None of the values below was calculated or measured; each is a machine-learned estimate of what the named method would yield. Some random noise has been added.

For the Mg_Ge–Moᵢ complex in diamond-cubic germanium, the E_b for neutral pair from neutral constituents (isolated defects minus complex) at the ML-estimated hybrid DFT (HSE06) level of theory is about 2.20 eV.
For a system consisting of interstitial Pd trapped by the N2V cluster in diamond-cubic Ge (Fd-3m), the ML-estimated hybrid DFT (HSE06) sequential binding energy (energy with which the preformed neutral cluster holds one further neutral interstitial) is about 2.4 eV.
We consider Ca on Si's site next to interstitial O in α-quartz SiO2 (P3221), for which the ML-estimated hybrid DFT (HSE06) pair binding energy for neutral pair from neutral constituents (isolated defects minus complex) is 2.7 eV.
When Fe on Si's site next to interstitial Nb in zinc-blende SiGe (F-43m, an ordered alloy) is treated with ML-estimated hybrid DFT (HSE06), the binding energy of the complex for neutral defects (> 0 is attractive) is 2.63 eV.
In ML-estimated hybrid DFT (HSE06), the complex binding energy for neutral defects (energy cost of separating the pair) associated with the Y$_\text{Si}$–N$_\text{Si}$ center in zinc-blende SiGe (chemically ordered alloy) is 1.8 eV.
The ML-estimated DFT (r2SCAN) number for the interfacial work of separation (both surfaces relaxed, impurity retained by the one that binds it more strongly) of NbC(001) (rock salt type) coated with Ru(0001), with 2.9 S atoms per square nanometre at the boundary (remark: not checked against measurements) is 1.1 J/m².
